Learned estimates of DFT results:

[ML-r2SCAN meta-GGA] rhombohedral In2Cr3O12 [R-3]: conduction-band effective mass = 7 m_0
[ML-r2SCAN+rVV10] rhombohedral Ra3Sr3SiSe2S6 [R-3m]: conduction-band effective mass = 0.5 m_0
[ML-r2SCAN meta-GGA] rhombohedral HfNF [R-3m]: conduction-band effective mass = 1.0 m_0
[ML-r2SCAN+rVV10] Ba3SeTe2 [C2/c]: conduction-band effective mass = 0.4 m_0